Estimates for ideal, clean interfaces

Task: estimate the surrogate r²SCAN+rVV10 result for trigonal SiO2 (10-10) deposited on RbTbS2 (10-14).
Answer: work of separation W_sep 1.46 J/m2

Task: estimate the surrogate r²SCAN+rVV10 result for AlF3 (01-12) deposited on NdScO3 (001).
Answer: work of separation W_sep 1.26 J/m2

Task: estimate the surrogate r²SCAN+rVV10 result for Ba2ZnN2 (001) deposited on NaBr (100).
Answer: work of separation W_sep 0.54 J/m2

Q: What does surrogate r²SCAN+rVV10 give for WSi2 (001) deposited on SnTe (110) (remark: this method failed a lab check: work of separation)?
A: The work of separation W_sep is 1.29 J/m2.

Q: What does surrogate r²SCAN+rVV10 give for Y2C (10-14) deposited on ZrN (100)?
A: The work of separation W_sep is 2.01 J/m2.

Q: What does surrogate r²SCAN+rVV10 give for Pm-3m AuZn(110) on Fm-3m LaMg3(110)?
A: The work of separation W_sep is 2.49 J/m2.

Task: estimate the surrogate r²SCAN+rVV10 result for P-6m2 TaN(11-20) on P4/nmm Ba2OTe(001) (remark: this method failed a lab check: work of separation).
Answer: work of separation W_sep 1.49 J/m2

Task: estimate the surrogate r²SCAN+rVV10 result for Co2FeGa (111) deposited on InN (10-10) (remark: this method failed a lab check: work of separation).
Answer: work of separation W_sep 3 J/m2